Output of a DFT surrogate for possibly hypothetical materials.

formula; symmetry; method; static dielectric constant κ
Sr2La2Mg3Sn2O12; Pmc21; ML-HSE06; 18.9